Approximate values: calculated results with some random noise added.

In approximate r2SCAN+rVV10 with HSE06 band edges, the conduction offset (film less substrate) associated with the BaSrTi2O6(110) (I4mm) [perovskite (100)]/CaS(100) (Fm-3m) heterojunction is about -2.02 eV.
The conduction offset (film less substrate) for the VFeSb(110) (F-43m)/AlInN2(100) (Pmc21) [wurtzite (11-20)] heterojunction, according to approximate r2SCAN+rVV10 with HSE06 band edges, is 0.35 eV.
When Ia-3 Dy2O3(110) on F-43m GaN(110) (remark: 4f levels left out) is treated with approximate r2SCAN+rVV10 with HSE06 band edges, the conduction offset (film less substrate) is about 1.13 eV.
Going by approximate r2SCAN+rVV10 with HSE06 band edges, the conduction offset (film less substrate) for Fm-3m NaF(100) on Fd-3m Si(111) should be 2.08 eV.
For the BeS(111)B (F-43m)/WSe2(0001) (P63/mmc) heterojunction, the approximate r2SCAN+rVV10 with HSE06 band edges conduction offset (film less substrate) is 2.08 eV.
Checked the approximate r2SCAN+rVV10 with HSE06 band edges conduction offset (film less substrate) for the Ba2ZnAs2(010) (Ibam)/PbTe(110) (Fm-3m) heterojunction and got about 1.0 eV.
Checked the approximate r2SCAN+rVV10 with HSE06 band edges conduction offset (film less substrate) for the AlGaAs2(001) (P-4m2) [zincblende (100)]/Ba3In2O6(001) (I4/mmm) heterojunction and got 1.38 eV.
Approximate r2SCAN+rVV10 with HSE06 band edges conduction offset (film less substrate) for the SrO2(001) (I4/mmm)/Sr2TiO4(001) (I4/mmm) heterojunction: about -0.45 eV.
The conduction offset (film less substrate) for the AlO2H(100) (Pnma)/La2SiO5(010) (P21/c) heterojunction, according to approximate r2SCAN+rVV10 with HSE06 band edges, is about 1.65 eV.
The value we adopt for the approximate r2SCAN+rVV10 with HSE06 band edges conduction offset (film less substrate) of the Si2CN4(100) (Aea2)/Ca4As2O(001) (I4/mmm) heterojunction is 1.9 eV.
Modelling the CdSe(10-10) (P63mc)/Sb2TeSe2(0001) (R3m) heterojunction with approximate r2SCAN+rVV10 with HSE06 band edges, one finds that the conduction offset (film less substrate) is about -0.16 eV.
According to approximate r2SCAN+rVV10 with HSE06 band edges, the conduction offset (film less substrate) for the HfO2(111) (Fm-3m)/Ge2Sb2Te5(0001) (P-3m1) heterojunction equals about 2.40 eV.
For F-43m LuNiSb(110) on Pm-3m LaAlO3(110), we find the approximate r2SCAN+rVV10 with HSE06 band edges conduction offset (film less substrate) to be about -0.33 eV.
For reference, the approximate r2SCAN+rVV10 with HSE06 band edges conduction offset (film less substrate) for the Sc2O2S(0001) (P63/mmc)/K2S(111) (Fm-3m) heterojunction is -0.36 eV.
As for P42/mnm MgF2(101) on P21 Te2O5(001), the conduction offset (film less substrate) with approximate r2SCAN+rVV10 with HSE06 band edges comes out at about 4.17 eV.
The approximate r2SCAN+rVV10 with HSE06 band edges prediction for the conduction offset (film less substrate) of the GaSb(100) (F-43m)/SnSe(010) (Cmcm) heterojunction is about 0.7 eV.
Property: conduction offset (film less substrate); system: the BiOI(001) (P4/nmm)/CdTe(100) (F-43m) heterojunction; approximate r2SCAN+rVV10 with HSE06 band edges value: -1.09 eV.
